Crystal  Symmetry  Theory  Remark  Highest optical phonon frequency at Γ [cm-1]
Cs<sub>2</sub>W<sub>3</sub>O<sub>12</sub>Te  P6<sub>3</sub>  ML-r2SCAN  without LO-TO splitting  987
Ta<sub>2</sub>H<sub>3</sub>  C2/c  ML-r2SCAN  without LO-TO splitting  1470
Zn2CoF6  C2/c  ML-r2SCAN+U  without LO-TO splitting  530
Tl<sub>3</sub>SbTe<sub>3</sub>  R-3  ML-r2SCAN  without LO-TO splitting  139
ordered Cs<sub>0.5</sub>K<sub>0.5</sub>Mg<sub>4</sub>As<sub>1.5</sub>P<sub>1.5</sub>  P4/mmm  ML-r2SCAN  without LO-TO splitting  374
Rh<sub>5</sub>Ag<sub>3</sub>Li<sub>2</sub>S<sub>10</sub>  P1  ML-r2SCAN  without LO-TO splitting  412
GaSiAsSe  C2/m  ML-r2SCANh  without LO-TO splitting  464
BaCdSb<sub>2</sub>Pb  P-6m2  ML-r2SCAN+rVV10  without LO-TO splitting  148
AlInZn<sub>3</sub>N<sub>4</sub>  P6<sub>3</sub>mc  ML-r2SCAN  without LO-TO splitting  744
Y<sub>3</sub>LaSrGe<sub>3</sub>O<sub>13</sub>  R-3  ML-r2SCANh  without LO-TO splitting  812
HgN<sub>3</sub>F  P-6m2  ML-PBE0  without LO-TO splitting  2342
MnSnS<sub>2</sub>  P-4m2  ML-r2SCAN  without LO-TO splitting  290
Al<sub>2</sub>LaN<sub>3</sub>  I-42d  ML-r2SCANh  without LO-TO splitting  803
LiCoSO<sub>4</sub>H  P-1  ML-r2SCAN+U  without LO-TO splitting  3620
MnBiSr<sub>2</sub>S<sub>5</sub>  Cmc2<sub>1</sub>  ML-r2SCAN+rVV10  without LO-TO splitting  367
Ta<sub>6</sub>NiO<sub>16</sub>  Amm2  ML-r2SCANh  without LO-TO splitting  961
TiTaGe  P-62m  ML-r2SCAN  without LO-TO splitting  321
CuAcS<sub>2</sub>  P2<sub>1</sub>/c  ML-r2SCAN  without LO-TO splitting  309
Y<sub>3</sub>LiSi<sub>2</sub>O<sub>8</sub>F<sub>2</sub>  C2/c  ML-r2SCANh  without LO-TO splitting  1023
Rh<sub>3</sub>CoLu<sub>3</sub>TbO<sub>12</sub>  R-3  ML-r2SCAN  without LO-TO splitting  667
GaMgNaF<sub>6</sub>  P-31c  ML-r2SCAN  without LO-TO splitting  572
MgCa<sub>4</sub>O<sub>5</sub>  I4/m  ML-r2SCAN  without LO-TO splitting  486
GaSrF<sub>5</sub>  Pmc2<sub>1</sub>  ML-r2SCAN  without LO-TO splitting  609
Am<sub>3</sub>ScO<sub>6</sub>  P6<sub>3</sub>/m  ML-HSE06  without LO-TO splitting  607